According to ML-r2SCAN meta-GGA, Ba2Mg3RhO12 in R-3m has a shear modulus of 45 GPa.
According to ML-r2SCAN meta-GGA, CrCu₄Ge₄Bi₃S₁₆ in P-1 has an average electron effective mass of 3 mₑ.
At the ML-r2SCAN meta-GGA level, the (101) face of PrCo₂B₂ in I4/mmm shows a work function Φ of 4.5 eV.
According to ML-r2SCAN meta-GGA, Li₃Mg₂BeGa₃As₆ in P-4m2 has an average electron effective mass of 0.19 mₑ.
According to ML-HSE06 hybrid DFT, Mg_{Sc} in BaSc₂Si₃O₁₀ in P2₁/m (remark: further charges may be stable) has a (+1/0) charge transition level above the VBM of 0.4 eV.
At the ML-r2SCAN+rVV10 level, non-crystalline Sr₄₆H₄₀N₁₄ (1.896 g/cm3) (remark: a learned potential made the glass) shows an E of 36 GPa.
According to ML-r2SCAN+U, Fr₂PbCl₆ in P-3m1 has a ΔEf of -1.6 eV atom⁻¹.
At the ML-r2SCAN meta-GGA level, TaMn₃Se₄S₂ in R-3 shows a predicted electronic band gap of 0.0 eV.